| compound | symmetry | functional | spin-splitting parameter α of the conduction band [eV Å] |
|---|---|---|---|
| Sn12H11FeNO5S | P-1 | ML-r2SCAN + spin-orbit coupling | 0.0000 |
| rhombohedral NaAgPb<sub>2</sub>Br<sub>6</sub> | #146 | ML-r2SCAN + spin-orbit coupling | 1.1339 |
| trigonal Ba<sub>2</sub>La<sub>2</sub>CaTi<sub>3</sub>O<sub>12</sub> | #147 | ML-r2SCAN + spin-orbit coupling | 0.0000 |
| monoclinic PdBrCl | #14 | ML-r2SCAN + spin-orbit coupling | 0.0000 |
| triclinic C<sub>7</sub>Br<sub>14</sub>ClNSe<sub>2</sub>Sn | #2 | ML-r2SCAN + spin-orbit coupling | 0.0000 |
| trigonal SrSb<sub>2</sub>O<sub>6</sub> | #162 | ML-r2SCAN + spin-orbit coupling | 0.0000 |
| monoclinic (NH<sub>3</sub>)<sub>2</sub>·H<sub>2</sub>O | #14 | ML-r2SCAN + spin-orbit coupling | 0.0000 |
| trigonal RbMnAsBr<sub>6</sub> | #149 | ML-r2SCAN + spin-orbit coupling | 0.1773 |
| Ba3V4O13 | C2/c | ML-r2SCAN + spin-orbit coupling | 0.0000 |
| monoclinic B<sub>6</sub>H<sub>14</sub>N<sub>8</sub>O<sub>4</sub> | #14 | ML-r2SCAN + spin-orbit coupling | 0.0000 |
| Cs2KYI6 | Fm-3m | ML-r2SCAN + spin-orbit coupling | 0.0000 |
| trigonal Mg<sub>9</sub>SiSb<sub>2</sub>N<sub>2</sub> | #164 | ML-r2SCAN + spin-orbit coupling | 0.0000 |
| Ra2Sr3CaSe7S7 | P-1 | ML-r2SCAN + spin-orbit coupling | 0.0000 |
| monoclinic Rb<sub>3</sub>ReO<sub>4</sub>(OH)<sub>2</sub> | #11 | ML-r2SCAN + spin-orbit coupling | 0.0000 |
| V2Ni3O8 | C2/m | ML-r2SCAN + spin-orbit coupling | 0.0000 |
| orthorhombic K<sub>3</sub>Al<sub>2</sub>As<sub>3</sub> | #64 | ML-r2SCAN + spin-orbit coupling | 0.0000 |
| monoclinic Rb<sub>3</sub>HSe<sub>2</sub>O<sub>8</sub> | #12 | ML-r2SCAN + spin-orbit coupling | 0.0000 |
| monoclinic K<sub>3</sub>TlO<sub>3</sub> | #14 | ML-r2SCAN + spin-orbit coupling | 0.0000 |
| K2ZnHfSe4 | P2/m | ML-r2SCAN + spin-orbit coupling | 0.0000 |
| orthorhombic Bi<sub>2</sub>GeO<sub>5</sub> | #36 | ML-r2SCAN + spin-orbit coupling | 0.3398 |
| monoclinic K<sub>5</sub>AgI<sub>6</sub> | #12 | ML-r2SCAN + spin-orbit coupling | 0.0000 |
| orthorhombic K<sub>3</sub>PO<sub>4</sub> | #62 | ML-r2SCAN + spin-orbit coupling | 0.0000 |
| monoclinic NaSrAlTiO<sub>5</sub> | #5 | ML-r2SCAN + spin-orbit coupling | 0.0586 |
| tetragonal BeTiN<sub>2</sub> | #115 | ML-r2SCAN + spin-orbit coupling | 0.0620 |
| trigonal Ag<sub>2</sub>Sr<sub>3</sub>Cl<sub>8</sub> | #143 | ML-r2SCAN + spin-orbit coupling | 0.0577 |
| orthorhombic K<sub>2</sub>Sn<sub>3</sub>O<sub>7</sub> | #62 | ML-r2SCAN + spin-orbit coupling | 0.0000 |
| orthorhombic KSb<sub>3</sub>As<sub>3</sub> | #62 | ML-r2SCAN + spin-orbit coupling | 0.0000 |
| BaZrWN4 | P21/m | ML-r2SCAN + spin-orbit coupling | 0.0000 |
| tetragonal Cs<sub>2</sub>MgCl<sub>4</sub> | #139 | ML-r2SCAN + spin-orbit coupling | 0.0000 |
| trigonal GeS<sub>2</sub> | #164 | ML-r2SCAN + spin-orbit coupling | 0.0000 |
| orthorhombic TaO<sub>2</sub>Cl | #63 | ML-r2SCAN + spin-orbit coupling | 0.0000 |
| monoclinic KHSO<sub>4</sub> | #14 | ML-r2SCAN + spin-orbit coupling | 0.0000 |